Machine-learning estimates, not calculations

crystal	theory	remark	result
α-V3S(110)/cubic iridium(111) junction	ML-predicted r²SCAN+rVV10	-	work of separation per unit area 4.58 J/m^2
zinc fluoride (100)/gallium(010) interface	ML-predicted r²SCAN+rVV10	this method has passed no lab check, and failed one on pairs that react	interface separation energy 1.05 J/m^2
P42/mnm RuO2(110) on Immm Nb3B4(001)	ML-predicted r²SCAN+rVV10	-	work of separation per unit area 4.98 J/m^2
tetragonal HfSiS(001)/cubic barium stannate (110) junction	ML-predicted r²SCAN+rVV10	this method failed a lab check: work of separation	work of separation per unit area 1.06 J/m^2
orthorhombic indium(I) iodide (111)/orthorhombic ruthenium diantimonide (010) junction	ML-predicted r²SCAN+rVV10	-	work of separation per unit area 0.66 J/m^2
hexagonal dihafnium sulfide (10-12)/monoclinic Ag2SiS3(001) junction	ML-predicted r²SCAN+rVV10	this method failed a lab check: work of separation	work of separation per unit area 2.08 J/m^2
rock-salt thorium monoselenide (100)/orthorhombic antimony selenide (101) junction	ML-predicted r²SCAN+rVV10	this method failed a lab check: work of separation	work of separation per unit area 1.13 J/m^2
tetragonal V3B2(100)/hexagonal cadmium selenide (10-10) junction	ML-predicted r²SCAN+rVV10	this method failed a lab check: work of separation	work of separation per unit area 2.03 J/m^2
hexagonal zirconium diboride (10-11)/hexagonal zirconium(10-11) junction	ML-predicted r²SCAN+rVV10	-	work of separation per unit area 4.03 J/m^2
orthorhombic calcium sulfate (100)/trigonal InSiTe3(0001) junction	ML-predicted r²SCAN+rVV10	-	work of separation per unit area 0.24 J/m^2
olivine-type beryllium aluminate (010)/zinc-blende aluminum antimonide (110) junction	ML-predicted r²SCAN+rVV10	-	work of separation per unit area 0.59 J/m^2
hexagonal palladium monotelluride (10-10)/ZrSi2-type hafnium digermanide (021) junction	ML-predicted r²SCAN+rVV10	-	work of separation per unit area 1.35 J/m^2
P-3m1 CaZn2P2(10-11) on Cmce KO(110)	ML-predicted r²SCAN+rVV10	-	work of separation per unit area 0.8 J/m^2
bismuth oxide (010)/titanium aluminide (101) interface	ML-predicted r²SCAN+rVV10	this method failed a lab check: a work of adhesion's change between two substrates	interface separation energy 1.7 J/m^2
cubic Laves phase PrPt2(100)/fcc copper(100) junction	ML-predicted r²SCAN+rVV10	-	work of separation per unit area 2.95 J/m^2
rock-salt thorium monophosphide (100)/tetragonal Ba4Sb2O(001) junction	ML-predicted r²SCAN+rVV10	this method failed a lab check: work of separation	work of separation per unit area 0.6 J/m^2
β′-TaRu(101)/monoclinic gallium(III) selenide (010) junction	ML-predicted r²SCAN+rVV10	this method failed a lab check: work of separation	work of separation per unit area 2.15 J/m^2
antifluorite dirhodium phosphide (110)/fcc nickel(111) junction	ML-predicted r²SCAN+rVV10	-	work of separation per unit area 3.48 J/m^2
cubic calcium(100)/hexagonal vanadium diboride (10-11) junction	ML-predicted r²SCAN+rVV10	-	work of separation per unit area 2.17 J/m^2
B2 VTc(110)/orthorhombic Zr3AlN(001) junction	ML-predicted r²SCAN+rVV10	-	work of separation per unit area 4.1 J/m^2
I4/m Nb4N5(001) on Ibam Ba2ZnSb2(010)	ML-predicted r²SCAN+rVV10	this method failed a lab check: work of separation	work of separation per unit area 1.24 J/m^2
cubic zinc aluminate (100)/cubic platinum diphosphide (100) junction	ML-predicted r²SCAN+rVV10	-	work of separation per unit area 2.14 J/m^2
δ-NbN(100)/CaCu5-type YCo5(10-10) junction	ML-predicted r²SCAN+rVV10	-	work of separation per unit area 3.17 J/m^2
CsCl-type TbZn(111)/orthorhombic aluminum tetraoxycarbide (110) junction	ML-predicted r²SCAN+rVV10	this method failed a lab check: work of separation	work of separation per unit area 2.19 J/m^2
I41md NbP(103) on P-3m1 SiTe2(10-10)	ML-predicted r²SCAN+rVV10	-	work of separation per unit area 1.05 J/m^2
scheelite calcium tungstate (001)/rhombohedral magnesium titanate (01-12) junction	ML-predicted r²SCAN+rVV10	-	work of separation per unit area 1.65 J/m^2
cubic rubidium hexachloroplumbate (110)/orthorhombic scandium aluminate (100) junction	ML-predicted r²SCAN+rVV10	-	work of separation per unit area 0.45 J/m^2
chalcopyrite CuBS2(103)/cubic SiC2N4(100) junction	ML-predicted r²SCAN+rVV10	-	work of separation per unit area 0.75 J/m^2
fcc copper(110)/orthorhombic ScAlN2(100) [wurtzite (11-20)] junction	ML-predicted r²SCAN+rVV10	this method failed a lab check: work of separation	work of separation per unit area 1.9 J/m^2
I-4 BAsO4(100) on Fm-3m MgO(100)	ML-predicted r²SCAN+rVV10	-	work of separation per unit area 0.51 J/m^2
cementite-type Cr3C(011)/rhombohedral RbDyO2(10-14) junction	ML-predicted r²SCAN+rVV10	this method failed a lab check: work of separation	work of separation per unit area 1.93 J/m^2
fcc silver(111)/cubic LaNi2(111) junction	ML-predicted r²SCAN+rVV10	-	work of separation per unit area 2.12 J/m^2